Cs2Be2AsP [Cm] was studied in ML-r2SCAN+rVV10, where its effective mass of holes in the c direction equals 4.1 mₑ.

AgNaS [P4/nmm] was studied in ML-r2SCAN+rVV10, where its hole DOS effective mass equals 2.05 mₑ.

Within ML-r2SCAN+rVV10, a film of RbLuS2(10-11) [R-3m] on Lu2O3(110) [Ia-3] is found to have an interface dipole barrier of -0.25 eV.

Within ML-HSE06, SrGa2SiN4 [I-42m, tetragonal] is found to have a net spin moment of 0.000 Bohr magnetons per atom.

YCrSn4 [I4/mcm, tetragonal] was studied in ML-r²SCAN, where its D_calc equals 7.03 g/cc.

Within ML-r²SCAN, NaY2AgGe4O12 [C2/c, monoclinic] is found to have a hole DOS effective mass of 12.6 mₑ.

Within ML-r2SCAN+rVV10 and r2SCAN, Mg21B2W7O45 [R3] is found to have a longitudinal piezoelectric d constant maximised over direction of 4.5 pC/N.

La2AuSe [Cmcm, orthorhombic] was studied in ML-r²SCAN, where its ε_2 at 3 eV excluding the intraband (Drude) term equals 4.69.